Learned estimates of DFT results for materials that may not exist:

[ML-DFT-r2SCAN] TiV3Pd2(111) surface in Fmm2: specific surface energy = 2.11 J m⁻²
[ML-DFT-r2SCAN] Mo2C on InGaP2(110): interface energy per unit area = 1.41 J m⁻²
[ML-r²SCAN with HSE06 band edges] Zn2Ga8Sb8TeS in R3m, Zn vacancy, in the growth that favours it most (remark: further charges may be stable): defect formation energy E^f for a mid-gap Fermi level = 0.41 eV
[ML-DFT-r2SCAN] ErBi2O4Cl in P4/mmm: bulk modulus K = 81 GPa
[ML-r²SCAN+rVV10] HgLu2Te4 in I-4, (100) surface, from the bulk band edges: IP = 5.65 eV
[ML-HSE06+SOC] AlxGa1−xN (x = 0.625)/InxAl1−xN (x = 0.375) interface, coherently strained to (10−10)-oriented GaN (remark: this method failed a lab check): band offset CBM(In0.375Al0.625N) − CBM(Al0.625Ga0.375N) = -1.00 eV
[ML-r²SCAN+rVV10] Si0.68P0.32Ox glass (remark: a learned potential made the glass): density (d) = 2.33 g cm⁻³
[ML-DFT-r2SCAN] a-SiO2/a-HfO2 (oxide layer: 75% Sn + 25% Ba) (remark: a learned potential made the glass; this method failed a lab check; the HfO2 is largely crystalline): threshold voltage shift = -0.442 V
[ML-HSE06+SOC] AlAs/In0.125Al0.75Ga0.125P0.8125Sb0.1875 interface, coherently strained to (001)-oriented InP (remark: this method failed a lab check): band offset CBM(In0.125Al0.75Ga0.125P0.8125Sb0.1875) − CBM(AlAs) = -0.14 eV
[ML-DD-RSH-CAM] GeO2 in P2_1/c, O-on-Ge antisite defect (remark: further charges may be stable): (0/+1) charge transition level above the VBM = 2.12 eV
[ML-RPBE] Mg3Pd2Ga(10-11) surface in P-3m1: H adsorption energy (RPBE) = -0.09 eV
[ML-r²SCAN+rVV10 with HSE06 band edges] interface between Bi(0001) and rock salt-type NaF(110): φBn = 4.17 eV
[ML-r²SCAN+rVV10] bilayer Ta3GeTe6 (remark: this method failed a lab check): interlayer separation energy = 0.364 J m⁻²
[ML-DFT-HSE06] Ba2InGaO5 in Imma, substitutional Mn on the Ga site (remark: further charges may be stable): (-1/0) charge transition level above the VBM = 1.94 eV
[ML-r²SCAN with HSE06 band edges] YNi on GaN(000-1) (remark: this method failed a lab check): φBn = 0.46 eV
[ML-DFT-r2SCAN] La12Ge6Bi in Im-3: bare plasma frequency ωpl = 1.42 eV